formula	symmetry	case	theory	remark	result
GaN (gallium nitride)	P6₃mc	Hg-for-Ga substitution	an ML model of the study of a defect (r2SCAN, against HSE06's band edges)	further charges may be stable	formation energy of the defect with the Fermi level at mid-gap, under growth conditions that favour it 4.53 eV
Sc₇Ag₂Te₂	Imm2	(0 1 0) slab	ML-r2SCAN	-	work function 3.73 eV
interface between Ni(001) and scheelite-type BaWO₄(001)	-	-	ML-r2SCAN+rVV10	this method failed a lab check	ideal work of separation 1.01 J m-2
Ca₄Pd₂NiAg	R-3m	-	ML-r2SCAN	-	K_0 52 GPa
amorphous magnesium silicon oxynitride (Mg₀.₇₃Si₀.₂₇O₀.₈₀₂N₀.₃₁₂)	-	-	ML-r2SCAN	a learned potential made the glass	estimated E_g including tail states 2.81 eV
La2PbSe	I422	(110) surface	ML-BEEF-vdW, on RPBE's structures	-	E_ads(O) from BEEF-vdW -1.86 eV
La3FeO6	Ia-3	-	ML-r2SCAN	-	direction-averaged coefficient of linear thermal expansion (CLTE) at room temperature 9.0 ppm/°C
SrHfO3/CaHfO3 on NdGaO3(001)	-	-	an ML model of a dielectric-dependent hybrid+SOC	this method failed a lab check	barrier height for holes going from SrHfO₃ to CaHfO₃ -0.07 eV
AlGaSb₂(110)/Ti₃Ga interface	-	-	ML-r2SCAN	-	interface energy E_int 0.65 J m-2
amorphous indium gallium tin oxide (Ga/(In+Ga+Sn) = 0.37, Sn/(In+Ga+Sn) = 0.25)	-	-	ML-r2SCAN+rVV10	a learned potential made the glass	Young's modulus 117 GPa
NaNbO₃–KTaO₃ heterointerface on NdGaO₃(001)	-	-	an ML model of a dielectric-dependent hybrid+SOC	this method failed a lab check	barrier height for electrons going from NaNbO₃ to KTaO₃ 0.27 eV
InYSnF₆	Cm	-	ML-r2SCAN+rVV10	-	electron effective mass 0.93 m_e
CaMg₂Ga	P4/nmm	-	ML-PBEsol	-	K_0 39.0 GPa
V4AlC2As	P-6m2	(10-10) surface	ML-r2SCAN	-	surface energy 1.83 J m-2
Li2H18C22N8O3	Cm	-	ML-r2SCAN	-	electronic contribution to the dielectric constant from r2SCAN 2.68
K2Zn(H2P2O7)2·2H2O	P-1	Ba on K's site, in the growth that favours it most	ML-r2SCAN with HSE06 band edges	further charges may be stable	ΔH_f (E_F = E_VBM + E_g/2) 1.07 eV
Ba₅As₂P₂	P-4	-	ML-r2SCAN+rVV10	-	electron effective mass 1.37 m_e
HfMg₂InCu₄Ge₃	R-3	-	ML-r2SCAN	-	plasma frequency ω_p 3.80 eV
AlP(001)/NbGa₃ interface	-	-	ML-r2SCAN with HSE06 band edges	this method failed a lab check	barrier height Φ_Bn 0.57 eV
C₂₂H₁₈Cu₄I₄N₄S₂	P-1	-	ML-r2SCAN+rVV10	-	electron effective mass 6.1 m_e
P-6m2 WC(11-20) on F-43m CdS(110)	-	-	ML-r2SCAN+rVV10 with HSE06 band edges	this method failed a lab check	barrier height Φ_Bn 0.05 eV
Na₃AgO₂	Ibam	interstitial H	ML-r2SCAN with HSE06 band edges	further charges may be stable	acceptor ionization energy (0/−) 1.90 eV
amorphous indium tin oxide (Sn/(In+Sn) = 0.2)	-	-	ML-r2SCAN+rVV10	a learned potential made the glass	mass per unit volume 6.84 g/cm3
SnPO₃F (tin(II) monofluorophosphate)	P2₁/c	Ca-for-Sn substitution	ML-r2SCAN+rVV10 with HSE06 band edges	further charges may be stable	acceptor ionization energy (0/−) 3.89 eV